ML estimates for known or invented materials (not calculations).

## FrAsTeO6 (Pna21), N on O's site, in the growth that favours it most
ML-r2SCAN with HSE06 band edges results
remark: further charges may be stable
formation energy with Fermi level in mid gap: 4.3 eV

## In3AsSe6 (P-1), interstitial Ag
an ML model of the study of a defect (r2SCAN+rVV10, against HSE06's band edges) results
remark: further charges may be stable
defect's formation energy in mid-gap, under the growth that favours it: 0.3 eV

## BaTa2V2Sn4F30 (Cm), Va_F, in the growth that favours it most
ML-r2SCAN+rVV10 with HSE06 band edges results
remark: further charges may be stable
formation energy with Fermi level in mid gap: 0.3 eV

## C4H6NiO6 (P21/c), O vacancy, in the growth that favours it most
ML-r2SCAN with HSE06 band edges results
remark: further charges may be stable
formation energy with Fermi level in mid gap: 2.1 eV

## BaSi2O2N2 (Pbcn), Y_Ba, in the growth that favours it most
ML-r2SCAN with HSE06 band edges results
remark: further charges may be stable
formation energy with Fermi level in mid gap: 0.6 eV

## ZnAlSbTe (R3m), H_i
an ML model of the study of a defect (r2SCAN+rVV10, against HSE06's band edges) results
remark: further charges may be stable
defect's formation energy in mid-gap, under the growth that favours it: 1.7 eV

## Ba7Bi4O (C2/m), H_i
an ML model of the study of a defect (r2SCAN+rVV10, against HSE06's band edges) results
remark: further charges may be stable
defect's formation energy in mid-gap, under the growth that favours it: 0.4 eV

## Al2Se3 (aluminum selenide) (Cc), B_i, in the growth that favours it most
ML-r2SCAN with HSE06 band edges results
remark: further charges may be stable
formation energy with Fermi level in mid gap: 3.0 eV

## SrB2S4 (P2_1/c), Cl_S, in the growth that favours it most
ML-r2SCAN with HSE06 band edges results
remark: further charges may be stable
formation energy with Fermi level in mid gap: 1.7 eV

## ZnGa4S7 (C2), O_Zn, in the growth that favours it most
ML-r2SCAN+rVV10 with HSE06 band edges results
remark: further charges may be stable
formation energy with Fermi level in mid gap: 1.8 eV

## MgP2Se6 (C2/c), Mg_i, in the growth that favours it most
ML-r2SCAN with HSE06 band edges results
remark: further charges may be stable
formation energy with Fermi level in mid gap: 2.0 eV

## Cd3BeSe4 (P-43m), Br on Se's site, in the growth that favours it most
ML-r2SCAN+rVV10 with HSE06 band edges results
remark: further charges may be stable
formation energy with Fermi level in mid gap: 0.0 eV

## BaGe2As2 (P4_2mc), v_Ge, in the growth that favours it most
ML-r2SCAN with HSE06 band edges results
remark: further charges may be stable
formation energy with Fermi level in mid gap: 1.2 eV

## Ag3AsS4 (silver thioarsenate) (I-42m), Si_As, in the growth that favours it most
ML-r2SCAN with HSE06 band edges results
remark: further charges may be stable
formation energy with Fermi level in mid gap: 0.2 eV

## CdZn3Se4 (P-4m2), I_Se, in the growth that favours it most
ML-r2SCAN+rVV10 with HSE06 band edges results
remark: further charges may be stable
formation energy with Fermi level in mid gap: 0.5 eV

## GaSeCl (Pnnm), Se_Ga, in the growth that favours it most
ML-r2SCAN+rVV10 with HSE06 band edges results
remark: further charges may be stable
formation energy with Fermi level in mid gap: 1.9 eV